Predictions of a model fitted to DFT for possibly hypothetical materials (not calculations).

ML-r2SCAN gives Zr2CoNiC [P4/mmm] an A^U of 0.84.

ML-r2SCAN predicts that BaPd4As6 [C2/c] has an A^U of 0.51.

ML-r2SCAN predicts that Sr6Al13Te3Ru6 [Pm] has an A^U of 0.43.

ML-r²SCAN+U predicts that Ca4ZnMgSi4O14 [P-4] has an A^U of 0.85.

ML-r2SCAN gives Cu4NiGe3F23 [Immm] an A^U of 2.04.

ML-r2SCAN predicts that TbCo2Si [Cmcm] has an A^U of 0.44.

ML-r2SCAN predicts that Cu6MoPbS8 [P63mc] has an A^U of 0.102.

ML-r2SCAN predicts that Ga3CoS [Cmcm] has an A^U of 0.75.

ML-r2SCAN predicts that HfCd2 [P6/mmm] has an A^U of 0.260.

ML-r2SCAN gives Pt2ZnGe4 [R-3m] an A^U of 2.28.

ML-r2SCAN predicts that In2ZrPdPt2Al3 [Amm2] has an A^U of 0.38.

ML-r²SCAN+U predicts that Sr2Ni(BS3)2 [C2/m] has an A^U of 4.2.